Values estimated by a neural network for known or invented materials.

Crystal  Symmetry  Theory  Absorption cross section per unit volume of a small sphere in water from 400 to 700 nm [μm²/μm³]
Ta2TiCo2Ni3  C2221  ML-r²SCAN  9.3